Estimated by a model fitted to DFT

Formula & Method & Remark & Work of separation W$_{sep}$ [J m⁻²] \\
\hline
I4/mmm TiAl3(112) on P42/nmc HfO2(100) & ML-r²SCAN+rVV10 & this method failed a lab check: work of separation & 1.41 \\
K(110) on a MoC(10−10) substrate & ML-r²SCAN+rVV10 & this method has passed no lab check, and failed one on pairs that react & 1.26 \\
P63/mmc NbSe2(0001) on R-3m Ba3Nb2O8(0001) & ML-r²SCAN+rVV10 & this method failed a lab check: work of separation & 0.41 \\
Pm-3m MgPd(100) on R-3m KLaS2(0001) & ML-r²SCAN+rVV10 & this method failed a lab check: work of separation & 0.36 \\
Ti(0001) on IrO2(101) (rutile structure) & ML-r²SCAN+rVV10 & this method has passed no lab check, and failed one on pairs that react & 7.01 \\
film of NdCd(111) on NaI(100) & ML-r²SCAN+rVV10 & this method failed a lab check: work of separation & 0.43 \\
film of ErMg(111) on CuAu(110) & ML-r²SCAN+rVV10 & - & 3.09 \\
I-4 ZnGa2Se4(100) on Fm-3m NaCl(100) & ML-r²SCAN+rVV10 & - & 0.16 \\
Pnma Ru2Si(001) on Pnma HfSi(110) & ML-r²SCAN+rVV10 & - & 4.51 \\
film of bcc W(111) on CaSb$_2$O$_6$(11-20) & ML-r²SCAN+rVV10 & this method failed a lab check: work of separation & 3.68 \\
film of Ti$_2$AlC(0001) on Ca$_3$V$_2$O$_8$(201) & ML-r²SCAN+rVV10 & this method failed a lab check: work of separation & 2.64 \\
film of TaSi$_2$(0001) on GaSe(0001) (P6$_3$/mmc) & ML-r²SCAN+rVV10 & this method failed a lab check: work of separation & 0.55 \\
film of SrPd$_2$(100) on TiAl$_3$(001) & ML-r²SCAN+rVV10 & - & 3.44 \\
film of CuAl(11-2) on Mn$_2$Au(103) & ML-r²SCAN+rVV10 & - & 2.52 \\
film of Pd(110) on Cu$_{15}$Si$_4$(110) & ML-r²SCAN+rVV10 & - & 4.07 \\
I4/mmm In(110) on Pm-3m Ti3InN(100) & ML-r²SCAN+rVV10 & - & 2.14 \\